Ca2AgZn2P3 (calcium silver zinc phosphide) (space group P6_3/mmc)
functional: ML-HSE06
predicted E_g: 0.82 eV

Sr2As2O7 (space group Fd-3m)
functional: ML-HSE06
predicted E_g: 0.48 eV